Approximate values: calculated results with some random noise added.

With exchange and correlation described by approximate HSE, the segregation energy (from the interior of In0.5Al0.5As) for the In0.5Al0.5As/In0.5Ga0.5As(001) heterojunction with an interfacial O_As defect (at a coverage of 1.44 × 10¹⁴ atoms cm⁻²) is about -0.02 eV.
In approximate HSE06 + SOC, the shift of the electron barrier associated with P for Si in plane 4 (site 2, with 1 Ge and 3 Si as neighbours) at a contact of amorphous Ti0.50(Si,Ge)0.50 on Si0.5Ge0.5, wide sample 3 is about -0.23 eV.
System: Zn_Al or Zn_Ga at the AlAs/GaAs(001) interface (at a coverage of 0.78 × 10¹⁴ atoms cm⁻²); functional: approximate r²SCAN; segregation energy (from the interior of GaAs): 0.0 eV.
Result for the AlGaN (Al content 75%)/AlN heterojunction on a (0001) AlN substrate, approximate HSE06 + SOC level, electron barrier from the first layer into the second: about 0.35 eV.
Approximate PBE0 predicts the transition level above valence band (0/-1) for the V_O-V_O complex in cubic Sc2O3 to be 5.32 eV.
Approximate r2SCAN+rVV10 with HSE06 band edges puts the valence offset (film less substrate) for I41/a HfGeO4(001) on P21 HfZrO4(001) [ferroelectric hafnia (100)] at about -0.4 eV.
Our approximate HSE estimate of the binding energy (positive if they attract) (between neutral defects) for the O_As-Si_Ga complex in ZB GaAs is 1.50 eV.
Density functional theory with approximate r2SCAN+rVV10 with HSE06 band edges puts the valence offset (film less substrate) for a film of monoclinic ScTaO4(11-1) on monoclinic K2PaF7(001) at about 2.1 eV.
For Lu3Ti/a-ZrO2 (remark: a learned potential made the glass; doubtful), we find the approximate r2SCAN with HSE06 band edges hole barrier to be 3.94 eV.
The short answer is that the approximate r2SCAN+rVV10 unrelaxed work of separation for a Mo(110) contact to 1L SnO is 2.22 J/m².
Going by approximate r²SCAN, the segregation energy (from the interior of Si) for an interfacial Sn_Ge or Sn_Si defect in the Ge/Si(110) heterostructure (at a coverage of 1.59 × 10¹⁴ atoms cm⁻²) should be about 0.0 eV.
In approximate r²SCAN, the solute-vacancy binding energy (positive if they attract) associated with vacancy-mediated gallium diffusion on the molybdenum sublattice in bcc Mo is about 0.23 eV.
Entry for the Y_Hf-V_O complex in HfO2 (Pca2_1, orthorhombic): approximate HSE transition level below conduction band (0/-1) = about 1.6 eV.
For reference, the approximate HSE metastable transition level below conduction band (-1/-2) for the Al_Zr-Y_Zr complex in HfZrO4 (Pc, monoclinic, chemically ordered alloy) is about 4.33 eV.
With approximate HSE, the binding energy (positive if they attract) (between neutral defects) for the Sb_Sn-V_Sn complex in cassiterite (SnO2) (remark: the host may rearrange around Sb_Sn–v_Sn(0); Sb_Sn–v_Sn can rearrange into a lower defect; v_Sn(0) can rearrange into a lower defect; the host may rearrange around v_Sn(0); v_Sn can rearrange into a lower defect) is 2.0 eV.
The approximate r²SCAN number for the segregation energy per defect of a Σ19(116) grain boundary in Mo with S in hole 3 is about -3.0 eV.
The short answer is that the approximate PBE0 transition level above valence band (+2/+1) for La on Al's site next to interstitial Cu in alpha-Al2O3 (R-3c) (remark: La_Al–Cu_i(+2) is lower with its parts further apart) is 2.6 eV.
Entry for the V_O-V_O complex in rock-salt MgO: approximate r²SCAN binding energy (positive if they attract) (v_O(+1) + v_O(+2) → v_O–v_O(+3)) = about -0.7 eV.
